Predictions of a model fitted to DFT for real and hypothetical materials:

With ML-r2SCAN+rVV10 on a learned potential's paths, we obtain for As migration by the interstitial mechanism in Te2As3 (Immm) (path: the easiest) a migration energy barrier of 0.31 eV.